Surrogate-model predictions for known or invented materials (not calculations)

Within ML-r²SCAN+rVV10, Y₀.₅₇B₀.₄₃O₁.₅ glass (remark: a learned potential made the glass) is found to have an elastic modulus (E) of 96 GPa.